Calculated results with some random noise added

corundum (Al<sub>2</sub>O<sub>3</sub>), O<sub>i</sub>-O<sub>i</sub> associate | approximate hybrid DFT (HSE06) | (0/2-) thermodynamic transition level above the valence band edge 3.73 eV
monoclinic HfO<sub>2</sub> (P2<sub>1</sub>/c), diffusion of interstitial Ni, q = +2 | approximate DFT (r2SCAN) (remark: At the highest saddle the closed shell isn't the lowest electronic state; If the spin changes on the way, to 2 unpaired electrons, the barrier in r2SCAN could be as low as 3.27 eV; If the spin changes on the way, to 2 unpaired electrons, the barrier in HSE06 could be as low as 3.10 eV) | 2D migration barrier in the (1 0 0) plane 3.67 eV